Machine-learning estimates, not calculations

## film of hexagonal Cr2AlC (0001) on orthorhombic CaSnO3 (100)
ML-r²SCAN+rVV10 results
remark: this method failed a lab check: work of separation
ideal work of separation: 3.15 J/m^2

## film of orthorhombic K2S3 (100) on orthorhombic Ag2SeO4 (011)
ML-r²SCAN+rVV10 results
ideal work of separation: 0.83 J/m^2

## P-3m1 TiSe2(0001) on Pm-3m HfIr3(111)
ML-r²SCAN+rVV10 results
ideal work of separation: 1.81 J/m^2

## film of cubic HgF2 (100) on orthorhombic CaTiO3 (010)
ML-r²SCAN+rVV10 results
ideal work of separation: 1.64 J/m^2

## film of ilmenite-type CaSnO3 (01-12) on triclinic Nb2Se9 (001)
ML-r²SCAN+rVV10 results
ideal work of separation: 0.98 J/m^2

## Zn (0001)/Ga2O3 (11−20) (corundum type)
ML-r²SCAN+rVV10 results
remark: this method failed a lab check: a work of adhesion's change between two substrates
ideal work of separation: 0.67 J/m^2

## P63/mmc WSe2(0001) on P-3m1 Ba3MgNb2O9(01-11)
ML-r²SCAN+rVV10 results
ideal work of separation: 0.53 J/m^2

## film of tetragonal Nb3Si2 (110) on orthorhombic Ca3SiO (100)
ML-r²SCAN+rVV10 results
remark: this method failed a lab check: work of separation
ideal work of separation: 2.01 J/m^2

## film of tetragonal WO3 (001) on orthorhombic Na3AgO2 (001)
ML-r²SCAN+rVV10 results
ideal work of separation: 0.65 J/m^2

## Im-3m Cr(111) on Fd-3m YPt2(111)
ML-r²SCAN+rVV10 results
ideal work of separation: 3.71 J/m^2

## film of cubic NiMnSb (111) on β-BaB2O4 (11-20)
ML-r²SCAN+rVV10 results
remark: this method failed a lab check: work of separation
ideal work of separation: 1.1 J/m^2

## film of trigonal CaSb2O6 (11-20) on monoclinic MgWO4 (010)
ML-r²SCAN+rVV10 results
ideal work of separation: 1.3 J/m^2

## film of NaCl-type InTe (100) on tetragonal MgF2 (101)
ML-r²SCAN+rVV10 results
remark: this method failed a lab check: work of separation
ideal work of separation: 0.43 J/m^2

## film of cubic Si (110) on cubic OsSi (110)
ML-r²SCAN+rVV10 results
ideal work of separation: 3.05 J/m^2

## Fm-3m Pb(100) on Fm-3m HfO2(110)
ML-r²SCAN+rVV10 results
remark: this method failed a lab check: work of separation
ideal work of separation: 0.64 J/m^2

## film of tetragonal Mo5Si3 (101) on β-TeO3 (01-12)
ML-r²SCAN+rVV10 results
remark: this method failed a lab check: work of separation
ideal work of separation: 5.25 J/m^2